# Learned estimates of DFT results for materials that may not exist

| Compound | Symmetry | System | Functional | Remark | Result |
|---|---|---|---|---|---|
| Mn2TcAs3P6O24 | No. 186 | - | ML-r2SCAN+U | - | predicted Eg^dir 0.67 eV |
| cubic AlP(110)/rhombohedral MgPdF6(01-12) | - | - | ML-r2SCAN+rVV10 | - | interface dipole -2.27 eV |
| TiNi2Ga5 | No. 139 | - | ML-r2SCAN | - | Fermi velocity vF (rms) 5.04 ×10⁵ m/s |
| AgCa2AsS4 | No. 1 | Ca vacancy (VCa), in the growth that favours it most | ML-r2SCAN with HSE06 band edges | further charges may be stable | ΔEf(q = -1) with the Fermi energy at the VBM 1.94 eV |
| AgInGeSe4 | No. 82 | - | ML-r2SCAN+rVV10 | - | isochoric specific heat capacity (298 K) 0.271 kJ/(kg K) |
| fcc Cu(110)/orthorhombic AlGaN2(010) [wurtzite (10-10)] | - | - | ML-r2SCAN+rVV10 | - | interface dipole -0.13 eV |
| La3HgAlS7 | No. 173 | - | ML-r2SCAN | - | C44 28.5 GPa |
| SrUFe12O22 | P-31c | - | ML-r2SCAN+U shifted to the HSE06 gap | - | direct absorption onset at α = 1 μm⁻¹ 3.06 eV |
| InTi2Pt9 | R-3m | - | ML-r2SCAN | - | min. plasma freq. 2.26 eV |
| RhPSe | No. 31 | - | ML-r2SCAN | - | energy offset between the first and second valence bands 0.529 eV |
| LiLaRh2WO8 | No. 3 | - | ML-r2SCAN+U | - | me* along c 2.21 m0 |
| BaHoTeHS (100) surface | No. 8 | - | ML-r2SCAN | 4f levels left out | predicted E_gap at the surface 1.72 eV |